Estimates, from a fitted model

Columns: ML-estimated energy gap [electron volts]; ML-estimated melting point [K]
CoAs6Os | 0.42 1340
Y₂Se₃ | 2.22 1883
GdCa₄Ga₃O₁₀ | 5.00 1922
Bi₁.₈Sb₀.₂YO₄Cl | 2.36 1402
NaScSnS₁.₆Se₂.₄ | 1.67 1057
FeSeO₄ | 2.39 957
Cd₂GdAlSe₅ | 2.27 1314
Sc₂SnSe₄ | 1.04 1475
Cu₂.₁Zn₀.₂₉Cd₀.₇₅Ge₀.₅₃Si₀.₄₃Se₄ | 1.51 1142
CsCe₁.₉₉La₀.₀₁CuSe₄ | 1.56 1510
N₃.₅Cs₁₀.₅F₁₀ | 3.45 649
Mg₀.₇₆Ca₀.₂₄O | 7.00 2570
Hg2BiI3Se2 | 1.75 733
Zn₁.₉Mg₀.₁CoWO₆ | 2.62 1589
Zn0.95Al0.05O | 3.38 2016
Bi₂Se₂S | 0.40 982
Mo₀.₇Sb₀.₃S₂ (P6₃/mmc) | 1.46 1274
AlEr₂PAs₂ | 1.10 1835
K2In2.75Dy0.25AgSe6 | 1.82 1028
EuIr₄In₀.₅Si₁.₅Ge₄ | 0.42 1611
In₀.₆Ga₀.₄P | 1.84 1320
Cu₂As₀.₉₇V₀.₀₃HO₅ | 3.01 1048
AgInSnSe4 | 1.24 997
InTlTeS | 1.27 995
Na₂Ge₂Se₄.₉₆S₀.₀₄ | 2.39 749
As2Cu4O19V4 | 2.22 1212
BaZr₀.₃Hf₀.₇S₃ (Pnma) | 1.81 1883
AgNaEuNb₀.₀₂Ta₀.₉₈O₅ | 3.05 1622
C₄H₁₉Na₁₉Hg₇N₄S₀.₆Se₁₈.₄ | 2.16 627
K₂Sm₃C₃O₉F₂ | 5.10 1415
HfGeTe3.4S0.6 | 0.67 1182
P₂S₃ | 3.11 576